Machine-learning estimates for real and hypothetical materials (not simulated directly)

In$_{0.5625}$Al$_{0.125}$Ga$_{0.3125}$P/In$_{0.625}$Al$_{0.3125}$Ga$_{0.0625}$P interface, pseudomorphic on InP(001) by ML-HSE06+SOC (remark: this method failed a lab check) -> hole barrier from In$_{0.5625}$Al$_{0.125}$Ga$_{0.3125}$P into In$_{0.625}$Al$_{0.3125}$Ga$_{0.0625}$P 0.12 eV
GaP$_{0.625}$As$_{0.375}$/Al$_{0.3125}$Ga$_{0.6875}$As$_{0.6875}$P$_{0.3125}$ interface, pseudomorphic on GaAs(001) by ML-HSE06+SOC (remark: this method failed a lab check) -> hole barrier from GaAs$_{0.375}$P$_{0.625}$ into Al$_{0.3125}$Ga$_{0.6875}$As$_{0.6875}$P$_{0.3125}$ 0.11 eV
Sn$_{0.125}$Ge$_{0.875}$/Ge$_{0.4375}$Si$_{0.5625}$ interface, pseudomorphic on GaAs$_{0.625}$Sb$_{0.375}$(001) by ML-HSE06+SOC (remark: this method failed a lab check) -> hole barrier from Ge$_{0.875}$Sn$_{0.125}$ into Si$_{0.5625}$Ge$_{0.4375}$ 0.32 eV
Ga$_{0.0625}$In$_{0.9375}$As/Al$_{0.1875}$In$_{0.8125}$As interface, pseudomorphic on InP(110) by ML-HSE06+SOC (remark: this method failed a lab check) -> hole barrier from In$_{0.9375}$Ga$_{0.0625}$As into In$_{0.8125}$Al$_{0.1875}$As 0.15 eV